{"formula": "SnCsPS4", "sg": "Pnma, orthorhombic", "xc": "ML-r²SCAN+rVV10", "density of states effective mass for electrons [m0]": 1.44}
{"formula": "Cs3RbCl4", "sg": "Cmmm", "xc": "ML-r²SCAN+rVV10", "density of states effective mass for electrons [m0]": 0.43}
{"formula": "Cd6Ca5Ba9Te8Se12", "sg": "Cmmm, orthorhombic", "xc": "ML-r²SCAN+rVV10", "density of states effective mass for electrons [m0]": 0.56}
{"formula": "C4H8AgNO3S2", "sg": "P21/c, monoclinic", "xc": "ML-r²SCAN+rVV10", "density of states effective mass for electrons [m0]": 4.6}
{"formula": "Zn2Mg3H8O9", "sg": "P2, monoclinic", "xc": "ML-r²SCAN+rVV10", "density of states effective mass for electrons [m0]": 0.47}
{"formula": "Ca4PdRe2O12 (calcium palladium rhenium oxide)", "sg": "C2/m, monoclinic", "xc": "ML-r²SCAN", "density of states effective mass for electrons [m0]": 4.1}
{"formula": "GaSiAsS", "sg": "P3m1, trigonal", "xc": "ML-r²SCAN+rVV10", "density of states effective mass for electrons [m0]": 1.23}
{"formula": "Ba3In2WO9 (barium indium tungsten oxide)", "sg": "P-3m1, trigonal", "xc": "ML-r²SCAN", "density of states effective mass for electrons [m0]": 5.4}
{"formula": "LiBePaS4 (lithium beryllium protactinium sulfide)", "sg": "Imma, orthorhombic", "xc": "ML-r²SCAN", "density of states effective mass for electrons [m0]": 7.4}
{"formula": "zinc(II) sulfate (ZnSO4)", "sg": "I-4, tetragonal", "xc": "ML-r²SCAN", "density of states effective mass for electrons [m0]": 0.55}
{"formula": "Pd2SnS6 (palladium tin sulfide)", "sg": "C2/m, monoclinic", "xc": "ML-r²SCAN+rVV10", "density of states effective mass for electrons [m0]": 1.57}
{"formula": "hafnium germanate (HfGeO4)", "sg": "P2/c, monoclinic", "xc": "ML-r²SCAN", "density of states effective mass for electrons [m0]": 0.71}
{"formula": "TlAgCa2S4", "sg": "I-42m", "xc": "ML-r²SCAN", "density of states effective mass for electrons [m0]": 0.38}
{"formula": "W7Se22 (tungsten selenide)", "sg": "P1, triclinic", "xc": "ML-r²SCAN+rVV10", "density of states effective mass for electrons [m0]": 3.1}
{"formula": "BaP10O15", "sg": "Cmce, orthorhombic", "xc": "ML-r²SCAN+U", "density of states effective mass for electrons [m0]": 4.9}
{"formula": "CrSi23O48", "sg": "C2, monoclinic", "xc": "ML-r²SCAN", "density of states effective mass for electrons [m0]": 19.8}
{"formula": "YBaO2F", "sg": "P4/mmm, tetragonal", "xc": "ML-r²SCAN+rVV10", "density of states effective mass for electrons [m0]": 0.69}
{"formula": "Cs3GdF6 (cesium gadolinium fluoride)", "sg": "C2/m, monoclinic", "xc": "ML-r²SCAN", "density of states effective mass for electrons [m0]": 0.45}
{"formula": "In2GaAlP4", "sg": "P2221", "xc": "ML-r²SCAN+rVV10", "density of states effective mass for electrons [m0]": 0.217}
{"formula": "Tb(HCS2)3", "sg": "R3m, rhombohedral", "xc": "ML-r²SCAN", "density of states effective mass for electrons [m0]": 2.7}
{"formula": "CuCoMnCl7F", "sg": "P-1, triclinic", "xc": "ML-r²SCAN+U+rVV10", "density of states effective mass for electrons [m0]": 4.8}
{"formula": "Ti3Li3As2PO12", "sg": "P3, trigonal", "xc": "ML-r²SCAN+U", "density of states effective mass for electrons [m0]": 9.0}
{"formula": "Th7Hf3O20", "sg": "P1", "xc": "ML-r²SCAN", "density of states effective mass for electrons [m0]": 3.9}
{"formula": "C2ZrN4", "sg": "P1, triclinic", "xc": "ML-r²SCAN", "density of states effective mass for electrons [m0]": 3.2}